According to ML-r²SCAN, the corundum-type Tm2S3(11-23) surface (remark: 4f levels left out) has a VBM depth below vacuum of 6.1 eV.
According to ML-r2SCAN+rVV10 with HSE06 band edges, a film of VTc(111) (Pm-3m) on RbHoSe2(10-14) (R-3m), fit 2 (remark: this method failed a lab check; 4f levels left out) has an electron injection barrier of 0.6 eV.
According to ML-r2SCAN+rVV10 with HSE06 band edges, a film of ThP(100) (Fm-3m) on CuNbO3(110) (C2/m) (remark: this method failed a lab check) has an electron injection barrier of 0.3 eV.
According to ML-r²SCAN, the Ni2B(110) surface (No. 58) has an E_ads of CO (r2SCAN) of -1.9 eV.
At the ML-r2SCAN with HSE06 band edges level, BP(110) with a NbGe2 overlayer (remark: this method failed a lab check) shows an electron injection barrier of 1.3 eV.
At the ML-r²SCAN level, amorphous Si53Al33Y14 oxide (remark: a learned potential made the glass) shows a predicted band gap including tail states of 4.6 eV.
At the ML-r²SCAN level, NiSi on GaN(000-1) shows a specific interface energy γi of 1.4 J/m^2.
At the ML-r²SCAN level, Na2La2TaMg3O12 (No. 65) shows a predicted band gap of 0.0 eV.
According to ML-r²SCAN, the CaCoZn3(010) surface (No. 63) has a surface energy γ of 1.0 J/m^2.
At the ML-r²SCAN level, CsRu3O6 (C2/m) shows a shear modulus μ of 29 GPa.
According to ML-r2SCAN+rVV10, non-crystalline Sn29.7Lu9.4O36N25 (remark: a learned potential made the glass) has a formation energy E_f of -1.5 eV/atom.
According to an ML model of the study of a defect (r2SCAN, against HSE06's band edges), a F-for-O substitution (FO) in Ba4Al6O12Te (No. 217) (remark: further charges may be stable) has a formation energy of the defect with the Fermi level at mid-gap, under growth conditions that favour it of 0.2 eV.
According to ML-HSE06, LiN3O4·2H2O (No. 15) has a predicted band gap of 4.7 eV.
At the ML-r2SCAN with HSE06's shift level, non-crystalline B17.4Zr8.7Nb8.7O65.2 (remark: a learned potential made the glass; this method failed a lab check) shows a predicted band gap energy by the Tauc method of 4.5 eV.
At the ML-r2SCAN+U level, VIrO4 (I41md) shows a bulk modulus of 267 GPa.
At the ML-r2SCAN+U+rVV10 level, MnCaF4 (C2) shows an effective hole mass of 13 m_e.
According to ML-r2SCAN+rVV10, quasi-harmonic to first order, Fr3CsSc4Te6Se2 (No. 16) has an average linear CTE at 300 K (r2SCAN) of 17 10⁻⁶/K.
According to ML-r2SCAN+rVV10 with HSE06 band edges, Cd(0001) on SrMoO4(001) (scheelite structure) has an electron injection barrier of 0.8 eV.
At the ML-HSE06 level, the ZnGeN2(010) surface (No. 33) (from the bulk band edges) shows a VBM depth below vacuum of 6.9 eV.
According to ML-r²SCAN, non-crystalline Si37.7Sr3.3O19.5N39.5 (remark: a learned potential made the glass) has an ε(0) of 8.
According to ML-RPBE, the NiOsO4(010) surface (No. 65) has an E_ads of OOH (RPBE) of 4.3 eV.
At the ML-r2SCAN+rVV10 with HSE06 band edges level, a film of ScS(100) (Fm-3m) on SiO2(001) (P41212) (remark: this method failed a lab check) shows an electron injection barrier of 2.7 eV.
According to ML-r2SCAN+rVV10, the (011) surface of Cr2Se2S (Pna21) has a surface energy γ of 0.9 J/m^2.
At the ML-r²SCAN level, Ba2Ti3Mo3S12 (No. 38) shows a r2SCAN-calculated ε_inf of 10.